Machine-learning estimates, not calculations

1. K(110) [Im-3m] grown on MgF2(100) [P42/mnm]: ML-r2SCAN+rVV10 (remark: this method failed a lab check: work of separation) ideal work of separation (W_sep) 0.43 J/m²
2. SrMg(100) [Pm-3m] grown on TiGe2(010) [Fddd]: ML-r2SCAN+rVV10 ideal work of separation (W_sep) 2.1 J/m²
3. GaN(10-10) [P63mc] grown on CsICl2(10-11) [R-3m]: ML-r2SCAN+rVV10 ideal work of separation (W_sep) 1.06 J/m²
4. ZnGa2O4(100) [Fd-3m] grown on BaTe3(001) [P-421m]: ML-r2SCAN+rVV10 ideal work of separation (W_sep) 1.31 J/m²
5. Fm-3m Ir2P(111) on R-3m CdCN2(01-12): ML-r2SCAN+rVV10 (remark: this method failed a lab check: work of separation) ideal work of separation (W_sep) 1.11 J/m²
6. Pt2Si3(0001) [P63/mmc] grown on Ta3AlC2(0001) [P63/mmc]: ML-r2SCAN+rVV10 ideal work of separation (W_sep) 4.12 J/m²
7. P-3m1 Ta2C(0001) on Fm-3m Al(100): ML-r2SCAN+rVV10 ideal work of separation (W_sep) 4.29 J/m²
8. Ni3P(110) [I-4] grown on NbRu(101) [P4/mmm]: ML-r2SCAN+rVV10 ideal work of separation (W_sep) 3.91 J/m²
9. BaNb4O6(001) [P4/mmm] grown on SrS2(001) [I4/mcm]: ML-r2SCAN+rVV10 (remark: this method failed a lab check: work of separation) ideal work of separation (W_sep) 2.03 J/m²
10. Fm-3m Cu(111) on P21/m TaS3(10-2): ML-r2SCAN+rVV10 ideal work of separation (W_sep) 0.98 J/m²
11. P63/mmc Hf(10-11) on R3m GeTe(11-20): ML-r2SCAN+rVV10 (remark: this method failed a lab check: work of separation) ideal work of separation (W_sep) 2.56 J/m²
12. NbB(010) [Cmcm] grown on TiAl(101) [P4/mmm]: ML-r2SCAN+rVV10 ideal work of separation (W_sep) 4.02 J/m²